README: all listed values are machine-learned estimates of what the stated method would give and should not be cited as calculations or measurements. Some random noise has been added.

If you need the interface segregation energy for substitutional N on the Si site at the interface of Si(111) with an overlayer of ScPt (remark: an idealized interface), ML-predicted r²SCAN gives -0.8 eV.
For the segregation energy (minimum dopant energy over interface sites minus its energy within the semiconductor) of substitutional C on the Si site at an interface site in the Hf3Ge2/Si(001) stack (remark: an idealized interface), ML-predicted r²SCAN yields -1.3 eV.
ML-predicted r²SCAN predicts the best-site segregation energy (interface minus semiconductor interior) for the Cr_i defect at the plane of contact between V3Ge and Si(111) (remark: an idealized interface) to be -3.5 eV.
For a single As atom replacing Si in the interfacial region of SrSi/Si(110) (remark: an idealized interface), the ML-predicted r²SCAN interface segregation energy (referenced to the dopant inside the semiconductor, negative if the best interface site attracts it) is -1.65 eV.
